| Crystal | Symmetry | Theory | Maximum theoretical PV efficiency for a 0.5-micrometer-thick absorber (direct absorption only) [%] |
|---|---|---|---|
| C<sub>5</sub>H<sub>9</sub>ClN<sub>6</sub>O<sub>2</sub> | P2<sub>1</sub>, #4 | ML-r²SCAN+rVV10 shifted to the HSE06 gap | 0.2 |